crystal, symmetry, system, functional, remark, result
CaO2, Pa-3, at 300 K, ML-r2SCAN, -, isotopically pure κph 11 W m⁻¹ K⁻¹
triclinic Mg5Si3Te4Se7, P1, "Va_Mg center, in the growth that favours it most", ML-r2SCAN+rVV10 with HSE06 band edges, further charges may be stable, E_form (EF at midgap) 0.9 eV
tetragonal LaYScAlO6, P4_2, "neutral Va_O center, O-rich", ML-r2SCAN, -, energy of formation 6.9 eV
orthorhombic Rb6In6Co2Ni, Cmcm, -, ML-r2SCAN+rVV10, -, me* 0.9 mₑ